Estimates, from a fitted model

Table. ML-estimated volume per atom [Å³ per atom].
TaSe5 (tantalum selenide) (space group P6/mmm): 24.4
Cu2FeB2 (copper iron boride): 9.27
Gd4GeI4.8O1.2: 31.9
Li6IPSe5: 22.4
Ba2Sr0.9Cu2.0116Ca0.1284O8Tl1.96: 14.88
Sr3FeHO4: 14.17
Cs3Zr2As5S18: 27.3
CeS6 (cerium sulfide): 24.4